Pr₁₇Dy₆InO₃₆ [P1, #1], (01-3) slab
functional: ML-r2SCAN
surface energy: 1.1 J/m²

SrCd3Ti4O12 [R3]
functional: ML-r2SCANh
estimated band gap: 3.9 eV

RbCuBr3 [P21/c]
functional: ML-r2SCAN+rVV10
shear modulus: 7 GPa

magnesium tungsten oxide [P2/c, #13], carbon substituting for oxygen (CO)
functional: ML-r2SCAN with HSE06 band edges
remark: further charges may be stable
transition level above valence band (0/-1): 3.2 eV